ML-HSE06 predicts that a $\mathrm{Tl_{Cd}}$ center in CdTlOCl (C2/c, No. 15) (remark: further charges may be stable) has a (+/0) donor level above the valence band of 0.98 eV.

ML-r2SCAN with HSE06 band edges predicts that a $\mathrm{Mg_{Cu}}$ center in NaCu$_{3}$O$_{2}$ (R$\bar{3}$m, No. 166) (remark: further charges may be stable) has a (+/0) donor level above the valence band of 1.79 eV.

ML-HSE06 gives a $\mathrm{H_{i}}$ center in RuMo$_{2}$Se$_{4}$ (P$\bar{1}$, No. 2) (remark: further charges may be stable) a (+/0) donor level above the valence band of 0.87 eV.

ML-HSE06 gives a $\mathrm{O_{C}}$ center in Y$_{4}$C$_{7}$ (P2$_{1}$/c, No. 14) (remark: further charges may be stable) a (+/0) donor level above the valence band of 0.72 eV.

ML-DD-RSH-CAM gives a $\mathrm{Te_{Rb}}$ center in Rb$_{2}$PtTeO$_{5}$ (P2$_{1}$/m, No. 11) (remark: further charges may be stable) a (+/0) donor level above the valence band of 3.10 eV.

ML-DD-RSH-CAM gives S on F's site in AlF3 (R-3c) (remark: further charges may be stable) a (+/0) donor level above the valence band of 5.86 eV.

ML-r2SCAN with HSE06 band edges gives a $\mathrm{N_{O}}$ center in TeO$_{2}$ (tellurium dioxide) (C222$_{1}$, No. 20) (remark: further charges may be stable) a (+/0) donor level above the valence band of 0.99 eV.

ML-HSE06 predicts that interstitial H in CaHfN2 (I41/amd) (remark: further charges may be stable) has a (+/0) donor level above the valence band of 1.32 eV.

ML-HSE06 gives a $\mathrm{V_{O}}$ center in CsRb$_{2}$Ho(PO$_{4}$)$_{2}$ (P$\bar{3}$m1, No. 164) (remark: further charges may be stable; 4f levels left out) a (+/0) donor level above the valence band of 2.49 eV.

ML-HSE06 predicts that a $\mathrm{Cr_{Cu}}$ center in Ca$_{2}$CuF$_{6}$ (P4$_{2}$/mnm, No. 136) (remark: further charges may be stable) has a (+/0) donor level above the valence band of 3.18 eV.

ML-r2SCAN+rVV10 with HSE06 band edges gives a $\mathrm{F_{S}}$ center in Bi$_{7}$Ga$_{16}$PS$_{32}$ (I4, No. 79) (remark: further charges may be stable) a (+/0) donor level above the valence band of 2.18 eV.

ML-HSE06 predicts that a vanadium substitutional on Zn in Zn$_{3}$InGaO$_{6}$ (R3m, No. 160) (remark: further charges may be stable) has a (+/0) donor level above the valence band of 2.74 eV.